Estimates for ideal, clean interfaces

Task: estimate the ML-r²SCAN+rVV10 result for ruthenium diboride-type RuB2(110) with a Ce(001) overlayer (remark: this method has passed no lab check, and failed one on pairs that react).
Answer: work of interfacial separation per unit area 4 J/m²

Q: What does ML-r²SCAN+rVV10 give for Mo-terminated cubic perovskite-type SrMoO3(001) with a Hf(0001) overlayer (remark: this method has passed no lab check, and failed one on pairs that react)?
A: The work of interfacial separation per unit area is 3.8 J/m².

Task: estimate the ML-r²SCAN+rVV10 result for the Hf5Si3(10-10) (P6_3/mcm)/Ta2C(0001) (P-3m1) interface.
Answer: interface separation energy 4.9 J/m²

Q: What does ML-r²SCAN+rVV10 give for the Co2MnGa(100) (Fm-3m)/Ta3N5(001) (Cmcm) interface (remark: this method failed a lab check: work of separation)?
A: The interface separation energy is 2.8 J/m².

Q: What does ML-r²SCAN+rVV10 give for K(110) on ZnTiO3(0001) (ilmenite structure) (remark: this method failed a lab check: a work of adhesion's change between two substrates)?
A: The work of interfacial separation per unit area is 1 J/m².

Q: What does ML-r²SCAN+rVV10 give for P4/mmm MnAl(001) on P63/mmc Cr2AlC(0001)?
A: The interface separation energy is 5.2 J/m².

Q: What does ML-r²SCAN+rVV10 give for 6H SiC(0001)A on Pnma CaH2(001)?
A: The interface separation energy is 1.9 J/m².

Task: estimate the ML-r²SCAN+rVV10 result for the TiN(100) (Fm-3m)/BaO(100) (Fm-3m) interface (remark: this method failed a lab check: work of separation).
Answer: interface separation energy 0.8 J/m²

Task: estimate the ML-r²SCAN+rVV10 result for the SrAg5(0001) (P6/mmm)/AlAs(110) (F-43m) interface (remark: this method failed a lab check: work of separation).
Answer: interface separation energy 1.3 J/m²

Q: What does ML-r²SCAN+rVV10 give for the PrCd(110) (Pm-3m)/HfPdSn(110) (F-43m) interface (remark: this method failed a lab check: work of separation)?
A: The interface separation energy is 2.4 J/m².

Q: What does ML-r²SCAN+rVV10 give for the Ni2Ge(001) (Pnma)/TlAgTe(101) (Pnma) interface (remark: this method failed a lab check: work of separation)?
A: The interface separation energy is 1.8 J/m².

Task: estimate the ML-r²SCAN+rVV10 result for the HfSi(210) (Pnma)/InGaN2(010) (Pmc2_1) [wurtzite (10-10)] interface (remark: this method failed a lab check: work of separation).
Answer: interface separation energy 2.4 J/m²

Task: estimate the ML-r²SCAN+rVV10 result for the TiAlN2(001) (P4/mmm) [rock salt (100)]/ThNiSn(110) (F-43m) interface (remark: this method failed a lab check: work of separation).
Answer: interface separation energy 1.8 J/m²

Task: estimate the ML-r²SCAN+rVV10 result for P21/m TaS3(10-2) on I41/amd Sn(100).
Answer: interface separation energy 0.4 J/m²

Task: estimate the ML-r²SCAN+rVV10 result for the PtTe(0001) (R-3m)/Ni3S2(10-11) (R32) interface.
Answer: interface separation energy 0.8 J/m²

Task: estimate the ML-r²SCAN+rVV10 result for the NbB(001) (Cmcm)/Ni(111) (Fm-3m) interface.
Answer: interface separation energy 4.3 J/m²

Q: What does ML-r²SCAN+rVV10 give for the Pt3Ge(101) (I4/mcm)/Pd2Si(0001) (P-62m) interface?
A: The interface separation energy is 3.2 J/m².

Task: estimate the ML-r²SCAN+rVV10 result for the Th(111) (Fm-3m)/InS(101) (Pnnm) interface (remark: this method failed a lab check: work of separation).
Answer: interface separation energy 2.1 J/m²

Q: What does ML-r²SCAN+rVV10 give for the CoSi(110) (P2_13)/IrO2(100) (P4_2/mnm) interface?
A: The interface separation energy is 3.7 J/m².

Task: estimate the ML-r²SCAN+rVV10 result for Im-3m Cr(110) on Cmcm FeAl6(001).
Answer: interface separation energy 3.8 J/m²

Q: What does ML-r²SCAN+rVV10 give for the Hf(0001) (P6_3/mmc)/GdGaO3(001) (Pnma) interface (remark: this method failed a lab check: work of separation)?
A: The interface separation energy is 3.5 J/m².

Q: What does ML-r²SCAN+rVV10 give for the Y4C5(010) (Pbam)/InPO4(010) (Cmcm) interface (remark: this method failed a lab check: work of separation)?
A: The interface separation energy is 2.9 J/m².

Task: estimate the ML-r²SCAN+rVV10 result for the Ti2N(111) (P4_2/mnm)/Ta5B6(010) (Cmmm) interface.
Answer: interface separation energy 5.3 J/m²

Q: What does ML-r²SCAN+rVV10 give for the PtSi(101) (Pnma)/NdGa2(0001) (P6/mmm) interface?
A: The interface separation energy is 3 J/m².